# Surrogate-model predictions for known or invented materials (not simulated directly)

| Compound | Symmetry | Theory | 13 component of the elastic stiffness tensor in Voigt notation [GPa] |
|---|---|---|---|
| Os2CoFe3(PO4)6 | #146 | ML-r2SCAN+U | 107 |
| Y-Sc-Ir compound YSc2Ir9 | #166 | ML-r²SCAN | 167 |
| sodium magnesium indium oxide NaMgInO3 | #15 | ML-r²SCAN | 61 |
| Cr3Fe15Sn2Ge2B6 | #38 | ML-r²SCAN | 96 |
| Sr-Ir-Ni compound Sr2Ir2Ni3 | #12 | ML-r²SCAN | 53 |
| NdBiO3 | C2/c | ML-r²SCAN | 37 |
| Y-Hf-Re compound YHfRe4 | #186 | ML-r²SCAN | 182 |
| YSn3B8Rh8 | Fddd | ML-r²SCAN | 132 |